Surrogate-model predictions

zinc-blende aluminium arsenide, manganese–copper complex (Mn_{i}–Cu_{i}) / ML-predicted HSE06 / pair binding energy for Cu_{i}[-] + Mn_{i}[0] ⇌ (Cu_{i}-Mn_{i})[-] (positive = bound) 0.6 eV
3C-carborundum, vacancy-mediated tin diffusion on the carbon sublattice, neutral / estimated r2SCAN / migration barrier 6.42 eV
monoclinic zirconium(IV) oxide, silicon–fluorine complex (Si_{O}–F_{O}) / ML-HSE06 / pair binding energy for E_F at midgap (positive = bound) -0.28 eV
CuAu-I ordered In0.5Ga0.5As, hydrogen–hafnium complex (H_{i}–Hf_{Ga}), ordered arrangement of the alloy atoms / ML-predicted HSE06 (remark: shallow levels aren't counted) / (2+/0) defect level above the top of the valence band 0.48 eV
zircon-type ZrSiO4, nickel–iron complex (Ni_{i}–Fe_{Si}) / estimated HSE06 / pair binding energy for Fe_{Si}[-] + Ni_{i}[+] ⇌ (Fe_{Si}-Ni_{i})[0] (positive = bound) 1.08 eV
zinc-blende boron monoarsenide, nickel–zirconium complex (Ni_{i}–Zr_{B}) / ML-HSE06 / pair binding energy for Zr_{B}[+] + Ni_{i}[0] ⇌ (Zr_{B}-Ni_{i})[+] (positive = bound) 0.12 eV
baddeleyite-type hafnium(IV) oxide, cobalt–titanium complex (Co_{i}–Ti_{Hf}) / ML-predicted HSE06 / pair binding energy for Ti_{Hf}[0] + Co_{i}[3+] ⇌ (Ti_{Hf}-Co_{i})[3+] (positive = bound) 0.48 eV
low quartz (silicon(IV) oxide), nitrogen–yttrium complex (N_{i}–Y_{Si}) / ML-predicted HSE06 (remark: shallow levels aren't counted) / (2+/+) defect level above the top of the valence band 0.34 eV
tetragonal strontium titanium trioxide, fluorine–cadmium complex (F_{i}–Cd_{Ti}) / ML-predicted HSE06 / pair binding energy for Cd_{Ti}[2-] + F_{i}[-] ⇌ (Cd_{Ti}-F_{i})[3-] (positive = bound) 0.11 eV
beta-trisilicon tetranitride, manganese–magnesium complex (Mn_{i}–Mg_{Si}) / surrogate HSE06 (remark: shallow levels aren't counted) / (-/2-) defect level above the top of the valence band 4.54 eV
ordered Hf0.5Zr0.5O2 in Pc, #7, tungsten–phosphorus complex (W_{Hf}–P_{Zr}), ordered arrangement of the alloy atoms / ML-estimated HSE06 (remark: shallow levels aren't counted) / (3-/4-) defect level above the top of the valence band 5.1 eV
monoclinic gallium sesquioxide, fluorine–sulfur complex (F_{i}–S_{O}) / estimated HSE06 (remark: shallow levels aren't counted) / (+/-) defect level below the bottom of the conduction band 1.8 eV
wurtzite zinc monoxide in P6_3mc, #186, manganese–magnesium complex (Mn_{i}–Mg_{Zn}) / surrogate HSE06 (remark: shallow levels aren't counted) / (3+/2+) defect level above the top of the valence band 0.57 eV
cubic yttrium sesquioxide in Ia-3, #206, potassium–beryllium complex (K_{i}–Be_{i}) / estimated HSE06 / pair binding energy for Be_{i}[0] + K_{i}[0] ⇌ (Be_{i}-K_{i})[0] (positive = bound) 0.38 eV
diamond cubic Si in Fd-3m, interstitial Si next to interstitial vanadium (V, which isn't a vacancy) / surrogate HSE06 (remark: shallow levels aren't counted) / (0/-) defect level above the top of the valence band 1.1 eV
zinc-blende indium monophosphide, beryllium–silver complex (Be_{In}–Ag_{In}) / estimated HSE06 (remark: shallow levels aren't counted) / (-/2-) defect level above the top of the valence band 0.51 eV